Crystal	Space group	Method	Remark	Result
Ga0.5625In0.4375As–In0.4375Al0.375Ga0.1875P heterointerface, coherently strained to (001)-oriented InP	-	ML-HSE06 + spin-orbit coupling	this method failed a lab check	valence band offset ΔEv (positive if lower in In0.4375Al0.375Ga0.1875P) 0.45 eV
La6MgCo2	C2/m	ML-DFT (r2SCAN)	-	estimated band gap 0.00 eV
amorphous Se62Ta31S7 oxynitride with 26% N	-	an ML model of a learned potential	-	dens. 4.93 g/cm³
amorphous Zr33As8Sb59	-	ML-r²SCAN+rVV10	a learned potential made the glass	Young's modulus of elasticity 60 GPa